# A fitted model's guesses

Os(0001)/β-YF3-type YF3(111) stack / ML-r2SCAN+rVV10 with HSE06 band edges / Schottky barrier Φ_n 4.4 eV
Sb(0001)/Hf-terminated orthorhombic perovskite-type SrHfO3(010) stack / ML-r2SCAN+rVV10 with HSE06 band edges / Schottky barrier Φ_n 3.4 eV
Cu(111)/scheelite-type SrMoO4(001) stack / ML-r2SCAN+rVV10 with HSE06 band edges / Schottky barrier Φ_n 0.9 eV
Cu(111)/zircon-type YPO4(100) stack / ML-r2SCAN+rVV10 with HSE06 band edges / Schottky barrier Φ_n 3.6 eV
Pt(001)/wolframite-type ZnWO4(010) stack / ML-r2SCAN+rVV10 with HSE06 band edges / Schottky barrier Φ_n 1.2 eV
NiAl(110)/TiO2(001) (anatase type) stack / ML-r2SCAN+rVV10 with HSE06 band edges / Schottky barrier Φ_n 0.1 eV
Zn(0001)/scheelite-type HfGeO4(001) stack / ML-r2SCAN+rVV10 with HSE06 band edges / Schottky barrier Φ_n 1.3 eV
TiN(001) on PbWO4(001) (scheelite structure) / ML-r2SCAN+rVV10 with HSE06 band edges / Schottky barrier Φ_n 0.6 eV